Crystal, Symmetry, Functional, Total (electronic + ionic) dielectric constant
CaHgO2, Pmmn, ML-r2SCAN meta-GGA, 9.3
MoO6PV2, "R3, No. 146", ML-r²SCAN+U and HSE06, 15.3
Hf3Li4O9, "P212121, No. 19", ML-r²SCAN0, 15.0
Ag2GeMgSSe3, "P1, No. 1", ML-r2SCAN meta-GGA, 9.3
rubidium iron titanium oxide (RbFeTi2O6), "P21/m, No. 11", ML-PBE0, 16.5
Br3Cl2Eu3F, "Pnma, No. 62", ML-r²SCAN+rVV10 and HSE06, 9.0
hafnium tungsten oxide (Hf5WO13), "C2, No. 5", ML-HSE06 hybrid DFT, 23.8
Ag2In3MgS22SiTm9, "I-4, No. 82", ML-r²SCANh, 16.5
sodium lithium tantalum oxide (Na4Li5Ta9O27), "P21/c, No. 14", ML-r2SCAN meta-GGA, 46.7
SnSe, Cmcm, ML-r2SCAN meta-GGA, 93
lutetium platinum aluminum oxide (Lu17PtAl6O36), "P1, No. 1", ML-r2SCAN meta-GGA, 13.3
AgMnPO4, P-1, "ML-r²SCAN+U, with HSE06's ε∞", 10.4
radium lead cerium oxide (Ra2PbCeO6), "R-3, No. 148", ML-PBEsol+U, 33.3
trirutile zinc antimonate, -, ML-HSE06 hybrid DFT, 11.2
barium osmium hydride (Ba2OsH6), "Fm-3m, No. 225", ML-r2SCAN meta-GGA, 10.7
magnesium nickel zirconium oxide (MgNiZrO4), "Pnma, No. 62", "ML-r²SCAN+U, with HSE06's ε∞", 15.7
Mg2SiTe4, I-4, ML-r2SCAN meta-GGA, 9.0
cobaltous iodate, "P21, No. 4", ML-r2SCAN meta-GGA, 8.7
LaAlGeO5, C2/c, ML-r2SCAN meta-GGA, 14.4
LuO4Y, "Cm, No. 8", ML-r²SCAN+rVV10 and HSE06, 11.1
cadmium chromium telluride (CdCr2Te4), "Fd-3m, No. 227", ML-r²SCAN and HSE06, 12.9
BaGaPaO5, C2/c, ML-r2SCAN meta-GGA, 15.9
Ba3Li2ZrTi4O14, C2/m, ML-r2SCAN meta-GGA, 46.2
H4N2TeZn, "P1, No. 1", ML-r2SCAN meta-GGA, 6.7
calcium mercury arsenide (Ca2HgAs2), "Cmc21, No. 36", ML-r²SCAN and r²SCAN+rVV10, 20.5
strontium zirconium rhodium selenide (Sr3ZrRh6Se14), "P-1, No. 2", ML-HSE06+D3, 18.6
magnesium iron titanium oxide (MgFe2Ti3O10), "P-1, No. 2", ML-r2SCAN meta-GGA, 31.4
Zn2CdSi6N2O12, P-1, ML-r2SCAN meta-GGA, 6.23
Ba4SrSn11O16, Pm, ML-r²SCAN and HSE06, 13.7
lanthanum sesquioxide, "Ia-3, No. 206", ML-HSE06 hybrid DFT, 17.3
Hg7MnRu2Se13Zn, "Cc, No. 9", ML-r²SCAN and r²SCAN+rVV10, 20.0
Li2Se4SiZn, "Pc, No. 7", ML-r2SCAN meta-GGA, 7.5